Diffusion of interstitial indium in LaCuIn4 (space group Pmma) (path: the easiest) was studied in ML-r2SCAN on a learned potential's paths, where its migration energy barrier equals 0.22 eV.

Within ML-r2SCAN+rVV10, amorphous Ta25As4Se71 (remark: a learned potential made the glass) is found to have an E_form of -0.69 eV/atom.

monoclinic Ca3WO6 (010)/hexagonal CdS (10-10) was studied in ML-r2SCAN+rVV10 (remark: this method failed a lab check), where its W_sep equals 0.89 J m⁻².

Within ML-HSE06 hybrid DFT, the (11-23) facet of Li2MgHf2N4 (space group P6_3/mmc) (from the bulk band edges) is found to have a VBM depth below vacuum of 4.24 eV.

the a-HfSiO4/crystalline Rh3Pt interface was studied in ML-r2SCAN meta-GGA (remark: a learned potential made the glass), where its work per unit area to separate the interface without relaxation equals 0.76 J m⁻².

Within ML-HSE06 with spin–orbit coupling, the junction between Ga0.9375Al0.0625Sb and In0.5Al0.5As0.1875Sb0.8125, coherently strained to (001)-oriented GaSb (remark: this method failed a lab check) is found to have a conduction band offset ΔEc (positive if lower in the first layer) of 0.17 eV.

P2H3PbCO5 (space group P-1) was studied in ML-r2SCAN meta-GGA, where its low-frequency dielectric constant equals 9.0.

Within ML-r2SCAN meta-GGA, LaSbIn (space group Pnma) (remark: without LO-TO splitting) is found to have a highest-frequency Γ mode without LO–TO splitting of 159 cm-1.

Within ML-r2SCAN with HSE06's shift, amorphous Al53Ge26La21 oxide (remark: a learned potential made the glass; this method failed a lab check) is found to have a predicted Tauc gap of 5.52 eV.

Within ML-r2SCAN+rVV10, MgSb2Te4 (space group R-3m) (remark: without LO-TO splitting) is found to have a highest-frequency Γ mode without LO–TO splitting of 225 cm-1.

HfCrB2 (space group Amm2) was studied in ML-r2SCAN meta-GGA, where its ΔHf equals -0.63 eV/atom.

Within ML-r2SCAN+rVV10, quasi-harmonic to first order, BeTeO4 (space group I-4) is found to have an average linear CTE at room temperature (r2SCAN) of 9.9 ppm/°C.